A fitted model's guesses for real and hypothetical materials (not simulated directly)

compound	space group	method	remark	top zone-centre optical mode [cm⁻¹]
monoclinic RuSi₂O₆	P2₁	ML-r2SCAN meta-GGA	without LO-TO splitting	1093